Estimates, from a fitted model

For each compound: ML-estimated average volume per atom [Å³]; ML-estimated formation enthalpy [eV/atom]; ML-estimated thermal conductivity [W/(m K)]; ML-estimated Debye temperature [K]; ML-estimated melting temperature T_m [kelvins]
Rb2MgMo2O8·2H2O: 14.01 -1.88 1.25 284 850
EuMn2In: 22.1 -0.23 3.27 236 1300
Co4H12PtB4S2: 8.77 -0.21 3.37 359 710
YbV3O9: 13.90 -2.74 2.79 381 1500
SrLi2SnTe4 (I-42m, No. 121): 30.7 -0.97 1.08 166 1100
CrPb2: 23.3 0.12 5.9 139 810
MnAlPd2: 14.63 -0.67 39.7 275 1600
K4BeW3O12: 16.06 -2.40 1.51 269 1100